None of the values below was calculated or measured; each is a machine-learned estimate of what the named method would yield. Some random noise has been added.

ML-predicted HSE06 puts the defect-pair binding energy (all species neutral, positive for attraction) for Cd at a site normally held by Cu immediately neighbouring Ni at a site normally held by Cu in cuprite Cu2O at 1.3 eV.
With the ML-predicted r2SCAN functional, the interfacial segregation energy for the P-on-Si substitution at the boundary between Si(001) and a film of TiGa3 (remark: an idealized interface) works out to about -0.8 eV.
The short answer is that the ML-predicted r2SCAN best-site segregation energy (interface minus semiconductor interior) for an interface between amorphous SiO2 and Si(001) containing the Au_i defect (remark: an idealized interface; a learned potential made the glass) is about -0.6 eV.
For a complex of one Ag atom in place of a host La atom and one Ru atom in place of a host La atom at nearest-neighbour separation in La2O3, we find the ML-predicted HSE06 binding energy (drop in energy from two distant neutral defects to one neutral pair) to be about -0.1 eV.
Checked the ML-predicted r2SCAN interfacial segregation energy (energy at the preferred interface site, taking the semiconductor interior as zero) for O at an interstitial site at the junction of Mo3Si and Si(110) (remark: an idealized interface) and got about -0.7 eV.
As for interstitial Ag at the interface of NbC (rock salt) on Si(001) (remark: an idealized interface), the segregation energy (energy change on moving the dopant from inside the semiconductor to its most stable interface site) with ML-predicted r2SCAN comes out at about -1.70 eV.
Note that the ML-predicted r2SCAN best-site segregation energy for the Nb_i defect in the interfacial region of Hf5Ge3/Si(001) (remark: an idealized interface) is -3.92 eV.
[ML-predicted HSE06] The incremental binding energy (separate cluster and interstitial minus the combined complex, all neutral) for silicon containing an interstitial Ni atom attached to the Bi2V cluster is 2.07 eV.
For Ru(0001) on SrO(110) (rock salt structure) with 3.6 atoms of O per square nanometre where the two meet (remark: not checked against measurements), the ML-predicted r2SCAN separation energy per unit area (after relaxation, impurity kept on the side that minimizes the energy) is 1.0 J/m2.
With the ML-predicted HSE06 functional, the neutral-pair binding energy for the 1NN complex of the Ga_Al substitutional defect with an interstitial Ta atom in AlAs works out to 0.74 eV.
The predicted segregation energy (energy change on moving the dopant from inside the semiconductor to its most stable interface site) for Ta3Au on Si(110) with an extra Pd atom between lattice sites at the interface (remark: an idealized interface), using ML-predicted r2SCAN, is about -2.70 eV.
The ML-predicted r2SCAN result for the relaxed adhesion energy (work per area to split the interface, minimized over which surface keeps the impurity) of Os(0001) on W-ended tungsten carbide-type WC(0001) with 9.1e14 O atoms per square centimetre trapped beneath the film (remark: not checked against measurements) is 0.98 J/m2.
ML-predicted HSE06 binding energy for the Cd-on-Ga substitution directly beside a single Fe atom replacing Ga in GaP (remark: all defects neutral): 0.99 eV.
With the ML-predicted r2SCAN functional, the interface segregation energy (referenced to the dopant inside the semiconductor, negative if the best interface site attracts it) for the Nb3Ge/Si(111) interface with Mg at a site normally held by Si (remark: an idealized interface) works out to -3.5 eV.
At the ML-predicted HSE06 level, the pairwise binding energy for a pair of adjacent defects in germanium comprising S occupying one Ge site and a single Ta interstitial (remark: all defects neutral) is 1.82 eV.
